Estimates, from a fitted model

# room-temperature ML-estimated workfunction for Zn(BiTe2)2 (R-3m)
value = '5.1 eV'